Within ML-r²SCAN, SrCaBN2Cl (space group Pnma) is found to have a B_0 of 57 GPa.